Estimates for ideal, clean interfaces

Sr(111)/fluorite-structured SrF₂(111) stack by estimated r2SCAN+rVV10 (remark: this method failed a lab check: a work of adhesion's change between two substrates) → reversible work per unit area to separate the interface into two free surfaces 0.49 J/m^2
Ag(110)/ScPd₃(111) junction by estimated r2SCAN+rVV10 → work per unit area to separate the interface into two free surfaces 2.45 J/m^2
rhombohedral LaAlO₃(11-20)/BeO(10-10) junction by estimated r2SCAN+rVV10 → work per unit area to separate the interface into two free surfaces 1.05 J/m^2
Ta(110)/Mg(10-11) junction by estimated r2SCAN+rVV10 → work per unit area to separate the interface into two free surfaces 2.58 J/m^2
Fm-3m HoS(100) on Pm-3m YZn(110) by estimated r2SCAN+rVV10 → work per unit area to separate the interface into two free surfaces 1.43 J/m^2
bcc W(100)/Cu₃TaSe₄(100) junction by estimated r2SCAN+rVV10 (remark: this method failed a lab check: work of separation) → work per unit area to separate the interface into two free surfaces 2.22 J/m^2
MgPSe₃(0001)/KCl(110) junction by estimated r2SCAN+rVV10 → work per unit area to separate the interface into two free surfaces 0.21 J/m^2
NbSi₂(10-10)/TmIn₃(110) junction by estimated r2SCAN+rVV10 → work per unit area to separate the interface into two free surfaces 2.65 J/m^2
P6/mmm NbB2(10-11) on Fm-3m Pd(111) by estimated r2SCAN+rVV10 → work per unit area to separate the interface into two free surfaces 3.84 J/m^2
Fd-3m YNi2(111) on Fd-3m PrMg2(100) by estimated r2SCAN+rVV10 → work per unit area to separate the interface into two free surfaces 2.5 J/m^2
Nb₂C(011)/Cr₃C₂(100) junction by estimated r2SCAN+rVV10 → work per unit area to separate the interface into two free surfaces 4.48 J/m^2
Fd-3m HfMo2(110) on Fm-3m Ir2P(110) by estimated r2SCAN+rVV10 → work per unit area to separate the interface into two free surfaces 5.32 J/m^2